At the ML-HSE06 hybrid DFT level, a lead atom occupying a bismuth lattice site in Sr₃BiN in Pm-3m (remark: further charges may be stable) shows a transition level above valence band (+1/0) of 0.01 eV.